Formula	Functional	Remark	Result
crystalline Ta3Nb on amorphous HfO2	ML-DFT (r2SCAN)	a learned potential made the glass; this method failed a lab check	Φ$_m$,eff 3.76 eV
β-Al1.5In0.25Ga0.25O3/β-Al0.25In0.25Ga1.5O3 on β-Ga2O3(001)	an ML model of a dielectric-dependent hybrid with spin–orbit coupling	this method failed a lab check	barrier height for electrons going from β-Al$_{1.5}$In$_{0.25}$Ga$_{0.25}$O$_3$ to β-Al$_{0.25}$In$_{0.25}$Ga$_{1.5}$O$_3$ -0.85 eV